ML estimates for real and hypothetical materials (not calculations):

β-Ga₂O₃(010) covered by ZrOs by ML-r2SCAN -> interface energy -0.54 J/m²
interface between TiN(001) and OsO₂(110) by ML-r²SCAN+rVV10 (remark: this method failed a lab check) -> work of separation 2.70 J/m²
Be₇Ga₈GeSe₁₂S₈ (space group No. 156) by ML-HSE06+D3 -> formation energy -0.81 eV/atom
Ca₁₄Y₉SbSe₁₉ (space group No. 166) by ML-r2SCAN -> bulk modulus 62 GPa